Surrogate-model predictions

| crystal | functional | remark | work of separation [J/m²] |
|---|---|---|---|
| Ce(111) on BaO(001) (rock salt structure) | ML-predicted r2SCAN+rVV10 | this method failed a lab check: a work of adhesion's change between two substrates | 1.3 |
| Fd-3m SrPd2(111) on P-3m1 Ba5Nb4O15(0001) | ML-predicted r2SCAN+rVV10 | this method failed a lab check: work of separation | 1.7 |
| rhombohedral Bi(0001) on top of tetragonal MgH2(101) | ML-predicted r2SCAN+rVV10 | this method failed a lab check: work of separation | 0.3 |
| orthorhombic SrNbO3(100) on top of monoclinic Bi2In4S9(001) | ML-predicted r2SCAN+rVV10 | this method failed a lab check: work of separation | 2 |
| rhombohedral KPrTe2(10-14) on top of tetragonal TeO2(101) | ML-predicted r2SCAN+rVV10 | - | 0.8 |
| Pm-3m NdHg(110) on Pnnm CaBr2(110) | ML-predicted r2SCAN+rVV10 | this method failed a lab check: work of separation | 0.5 |
| α-MoGe2(100) on top of hexagonal ScTe(10-10) | ML-predicted r2SCAN+rVV10 | - | 1.1 |
| cubic YN(100) on top of TiO2(112) (I4_1/amd) | ML-predicted r2SCAN+rVV10 | - | 0.8 |